Surrogate-model predictions

Crystal & Symmetry & Case & Method & Remark & Result \\
\hline
zinc-blende ZnS & - & germanium replacing zinc paired with a sodium interstitial & ML-HSE06 & shallow levels aren't counted & transition level above valence band (+1/-1) 3.33 eV \\
m-HfO2 & - & phosphorus replacing oxygen paired with a copper interstitial & ML-predicted HSE06 & shallow levels aren't counted & transition level above valence band (+6/+4) 1.67 eV \\
alpha-Al2O3 & No. 167 & tin replacing aluminum paired with the aluminum vacancy & ML-estimated HSE06 & shallow levels aren't counted & transition level above valence band (-2/-4) 6.94 eV \\
molybdenite (MoS2) & No. 194 & chromium interstitial paired with a nitrogen interstitial & surrogate HSE06 & shallow levels aren't counted & transition level above valence band (+1/0) 1.26 eV \\
C-type Sc2O3 & - & boron replacing scandium paired with a hydrogen interstitial & ML-estimated HSE06 & shallow levels aren't counted & transition level above valence band (+1/-1) 3.7 eV \\
diamond-cubic Ge & Fd-3m & Sb on Ge's site next to interstitial C & ML-estimated HSE06 & shallow levels aren't counted & transition level above valence band (0/-1) 0.67 eV \\
diamond cubic Si & Fd-3m & interstitial Si next to interstitial Si & surrogate HSE06 & shallow levels aren't counted & transition level above valence band (+1/0) 0.37 eV \\
4H-SiC & - & chlorine replacing carbon paired with sodium replacing carbon & estimated HSE06 & shallow levels aren't counted & transition level above valence band (-1/-2) 2.98 eV \\
cubic Y2O3 & - & zinc replacing yttrium paired with an oxygen self-interstitial & ML-estimated HSE06 & shallow levels aren't counted & transition level above valence band (+1/0) 1.18 eV \\
HfZrO4 & Pc & Y on Hf's site next to interstitial Na, an ordered alloy & surrogate HSE06 & shallow levels aren't counted & transition level above valence band (+1/0) 0.48 eV \\
rutile SnO2 & No. 136 & arsenic replacing tin paired with fluorine replacing oxygen & surrogate HSE06 & shallow levels aren't counted & transition level above valence band (+2/0) 2.16 eV \\
diamond (C) & - & carbon self-interstitial paired with a copper interstitial & surrogate HSE06 & shallow levels aren't counted & transition level above valence band (+1/0) 1.87 eV \\
α-quartz SiO2 & P3221 & Sn on Si's site next to interstitial C & ML-estimated HSE06 & shallow levels aren't counted & transition level above valence band (0/-1) 5.18 eV \\
HfSiO4 & I41/amd & Cu on Hf's site next to Si on Hf's site & surrogate HSE06 & shallow levels aren't counted & transition level above valence band (-4/-5) 6.38 eV \\
wurtzite GaN & P63mc & Y on Ga's site next to interstitial F & ML-predicted HSE06 & shallow levels aren't counted & transition level above valence band (0/-1) 0.63 eV \\
B4 ZnO & - & copper replacing zinc paired with lutetium replacing zinc & ML-HSE06 & shallow levels aren't counted & transition level above valence band (+1/0) 2.23 eV \\
InGaZnO4 (indium gallium zinc oxide) & No. 10 & sulfur replacing oxygen paired with sulfur replacing oxygen, ordered alloy structure & ML-HSE06 & shallow levels aren't counted & transition level above valence band (+2/0) 1.54 eV \\
cubic BAs & No. 216 & selenium replacing arsenic paired with strontium replacing boron & surrogate HSE06 & shallow levels aren't counted & transition level above valence band (+1/0) 0.42 eV \\
Cu2O (copper oxide) & No. 224 & carbon replacing copper paired with tungsten replacing copper & ML-HSE06 & shallow levels aren't counted & transition level above valence band (+1/0) 0.98 eV \\
rock-salt MgO & - & oxygen vacancy paired with the oxygen vacancy & ML-HSE06 & shallow levels aren't counted & transition level above valence band (+4/+3) 1.9 eV \\
2H-WS2 & No. 194 & lanthanum replacing tungsten paired with an oxygen interstitial & ML-HSE06 & shallow levels aren't counted & transition level above valence band (-1/-2) 1.1 eV \\
hexagonal La2O3 & P-3m1 & As on O's site next to interstitial O & surrogate HSE06 & shallow levels aren't counted & transition level above valence band (-1/-3) 3.2 eV \\
cubic GaAs & - & gallium vacancy paired with a fluorine interstitial & estimated HSE06 & shallow levels aren't counted & transition level above valence band (0/-1) 0.54 eV \\
monoclinic ZrO2 & P21/c & W on Zr's site next to interstitial F & surrogate HSE06 & shallow levels aren't counted & transition level above valence band (+2/+1) 0.66 eV \\
wurtzite AlN & - & chlorine replacing nitrogen paired with a nitrogen self-interstitial & ML-estimated HSE06 & shallow levels aren't counted & transition level above valence band (-1/-2) 5.52 eV \\
wurtzite BeO & - & arsenic replacing oxygen paired with lithium replacing beryllium & estimated HSE06 & shallow levels aren't counted & transition level above valence band (+2/+1) 2.02 eV \\
rutile TiO2 & P42/mnm & B on Ti's site next to F on O's site & surrogate HSE06 & shallow levels aren't counted & transition level above valence band (0/-1) 3.15 eV \\
α-CaF2 & - & sulfur replacing fluorine paired with sulfur replacing fluorine & estimated HSE06 & shallow levels aren't counted & transition level above valence band (0/-2) 5.62 eV \\
c-In2O3 & - & arsenic replacing oxygen paired with the oxygen vacancy & ML-predicted HSE06 & shallow levels aren't counted & transition level above valence band (+5/+3) 0.95 eV \\
zircon-type ZrSiO4 & - & molybdenum replacing silicon paired with the zirconium vacancy & surrogate HSE06 & shallow levels aren't counted & transition level above valence band (+3/+2) 0.18 eV \\
alpha-quartz GeO2 & P3121 & Ga on O's site next to Zr on Ge's site & ML-predicted HSE06 & shallow levels aren't counted & transition level above valence band (+1/0) 3.37 eV \\
beta-Ga2O3 & - & potassium replacing gallium paired with lithium replacing gallium & estimated HSE06 & shallow levels aren't counted & transition level above valence band (0/-1) 1.89 eV \\